Machine-learning estimates, not calculations

| formula | method | work per unit area to separate the interface into two free surfaces [J/m2] |
|---|---|---|
| Pm-3m Ti3AlN(100) on Pm-3m MgAg(100) | ML-estimated r²SCAN+rVV10 | 2.24 |
| Cu3Au-type VIr$_3$(111) on a cubic ZrRu(100) substrate | ML-estimated r²SCAN+rVV10 | 4.86 |